Estimates from a network trained on simulations for possibly hypothetical materials (not simulated directly)

[ML-r²SCAN+rVV10] TiAl(110) grown on NbSe₃(10-1) (remark: this method failed a lab check): ideal work of separation (W_sep) = 1.77 J m⁻²
[ML-r²SCAN+rVV10] Ca₂Si(001) grown on c-BN(110) (remark: this method failed a lab check): ideal work of separation (W_sep) = 1.02 J m⁻²
[ML-r²SCAN+rVV10] YIr₂(110) grown on 1T'-MoTe₂(001), lattice match 2 (remark: this method failed a lab check): ideal work of separation (W_sep) = 1.63 J m⁻²
[ML-r²SCAN+rVV10] MnIr(101) grown on InP(110) (remark: this method failed a lab check): ideal work of separation (W_sep) = 2.45 J m⁻²
[ML-r²SCAN+rVV10] PtSe₂(0001) grown on GeS(100) (remark: this method failed a lab check): ideal work of separation (W_sep) = 0.39 J m⁻²
[ML-r²SCAN+rVV10] CaTe(100) grown on Nb₂O₅(100) (remark: this method failed a lab check): ideal work of separation (W_sep) = 0.58 J m⁻²
[ML-r²SCAN+rVV10] Mn₂Au(001) grown on In₂O₃(100) (remark: this method failed a lab check): ideal work of separation (W_sep) = 2.58 J m⁻²
[ML-r²SCAN+rVV10] NiS(11-20) grown on MoSe₂(0001) (remark: this method failed a lab check): ideal work of separation (W_sep) = 0.31 J m⁻²